{"compound": "Hf2MgO5", "space_group": "Cmcm", "system": "point defect Sc_{Hf}", "method": "ML-DD-RSH-CAM", "remark": "further charges may be stable", "(0/-1) CTL above the VBM [eV]": 2.32}
{"compound": "niobium trialuminide (112)", "space_group": "I4/mmm", "method": "ML-RPBE", "Ead of H using RPBE [eV]": -0.38}
{"compound": "C5H5NOSe", "space_group": "Pna2_1", "method": "ML-r2SCAN+rVV10", "conduction-band effective mass [m0]": 3.9}
{"compound": "MgTe2O5(010) (Pbcn)/ZrSiO4(100) (I4_1/amd)", "method": "ML-r2SCAN+rVV10 with HSE06 band edges", "barrier height for holes going from the film to the substrate [eV]": 2.04}
{"compound": "non-crystalline N34Co33P33", "method": "ML-r2SCAN", "remark": "a learned potential made the glass", "material density [g/cm^3]": 5.28}
{"compound": "non-crystalline La43H57 (ρ = 1.923 g/cm³)", "method": "ML-r2SCAN", "remark": "a learned potential made the glass", "total dielectric constant (electronic + ionic)": 16.0}
{"compound": "Xe(110) (Fm-3m)/InGaAs2(112) (P-4m2) [zincblende (110)]", "method": "ML-r2SCAN+rVV10 with HSE06 band edges", "barrier height for holes going from the film to the substrate [eV]": -3.34}
{"compound": "monolayer PdSe2 on ZrC(100)", "method": "ML-r2SCAN+rVV10", "work of adhesion W_adh for rigid separation [J/m^2]": 1.30}
{"compound": "non-crystalline 87.6SiO2-8.4Al2O3-3.9La2O3 (mol%)", "method": "ML-HSE06", "remark": "a learned potential made the glass", "estimated bandgap with tail states [eV]": 5.83}
{"compound": "GaPbTlF6", "space_group": "P312", "method": "ML-r2SCAN", "conduction-band effective mass [m0]": 0.95}
{"compound": "GaAs/Hg0.3125Zn0.6875Se on InP(001)", "method": "ML-HSE06 with spin–orbit coupling", "remark": "this method failed a lab check", "barrier height for holes going from the first layer to the second layer [eV]": 0.67}
{"compound": "single-layer MoSi2N4/TiC(100) interface", "method": "ML-r2SCAN+rVV10", "work of adhesion W_adh for rigid separation [J/m^2]": 0.39}